## Sc2Au2Zn (space group P4/mbm)
ML-r2SCAN results
ħω_p: 4.5 eV

## monoclinic Sc<sub>3</sub>TiO<sub>6</sub> (space group P2<sub>1</sub>/m), (10-2) slab
ML-r2SCAN+rVV10 results
ionization potential: 3.3 eV

## BeMnO2 (space group P3121), neutral O vacancy, O-rich
ML-r2SCAN+U results
E<sub>form</sub>: 6.2 eV

## amorphous Nd<sub>0.9</sub>La<sub>0.1</sub>O<sub>1.5</sub>/1L-WSe<sub>2</sub> interface
ML-r2SCAN with hybrid band edges, after melting in r2SCAN results
remark: this method failed a lab check; 4f levels left out
conduction-edge offset (Nd<sub>0.9</sub>La<sub>0.1</sub>O<sub>1.5</sub> relative to WSe<sub>2</sub>): 2.8 eV

## monoclinic Ba<sub>2</sub>Pt<sub>2</sub>Si (space group C2/c), neutral barium vacancy defect, Ba-rich
ML-r2SCAN results
E<sub>form</sub>: 1.6 eV

## rhombohedral Zr(HPO<sub>4</sub>)F<sub>2</sub> (space group R-3)
ML-r2SCAN results
remark: without LO-TO splitting
highest-frequency Γ mode without LO–TO splitting: 3308 1/cm

## cubic CoFeRh<sub>4</sub>S<sub>8</sub> (space group F-43m)
ML-HSE06+D3 results
predicted band gap E<sub>g</sub>: 1.2 eV

## orthorhombic Sc<sub>2</sub>S<sub>3</sub> (space group Fddd), (001) slab, from the bulk band edges
ML-HSE06 results
ionization potential: 5.9 eV

## AlGaN<sub>2</sub> (000-1) contacted by Ru
ML-r2SCAN with HSE06 band edges results
remark: this method failed a lab check
n-type SBH: 2.1 eV

## monoclinic Mg<sub>4</sub>SnSe<sub>6</sub> (space group Cc)
ML-r2SCAN+rVV10 results
ΔE<sub>f</sub>: -1.1 eV atom⁻¹

## WB2 on AlSb(110)
ML-r2SCAN with HSE06 band edges results
remark: this method failed a lab check
n-type SBH: 0.8 eV

## Pt3Sn(111) on Ga2O3(100) (β-gallia structure)
ML-r2SCAN+rVV10 with HSE06 band edges results
n-type SBH: 1.0 eV

## trigonal ordered Cs<sub>1.5</sub>Rb<sub>0.5</sub>TeO<sub>4</sub> (space group P-3m1), temperature: 300
ML-r2SCAN results
lattice contribution to the thermal conductivity at 300 K (directional average, single isotope per element, r2SCAN + BTE): 0.5 W/(m K)

## monoclinic Tl<sub>2</sub>InSi<sub>3</sub>O<sub>9</sub> (space group C2/c), temp. 300 K
ML-r2SCAN results
κ<sub>L</sub> (isotopically pure): 1.3 W/(m K)

## tetragonal ordered Mg<sub>0.5</sub>Zn<sub>2</sub>Cd<sub>0.5</sub>Sb<sub>2</sub> (space group P4<sub>2</sub>/mmc)
ML-r2SCAN+rVV10 results
shear modulus G: 19 GPa

## amorphous IGZO (In:Ga:Zn = 58:36:6)
ML-r2SCAN+rVV10 results
remark: a learned potential made the glass
density: 6.3 g/cm^3